At the ML-r²SCAN level, neutral Vac_N in InGe₃N₃ (space group P2₁/m, #11) (at the N-rich extreme) shows a defect formation energy of 1.22 eV.
At the ML-r2SCAN+rVV10 level, the (001) surface of RbCa2Br5 (space group Immm) (from the bulk band edges) shows an ionization potential of 6.05 eV.